# Predictions of a model fitted to DFT (not calculations)

Formula & Space group & Functional & Formation energy [eV/atom] \\
\hline
ZnPd₂Ru & I4/mmm, no. 139 & ML-r²SCAN & -0.1 \\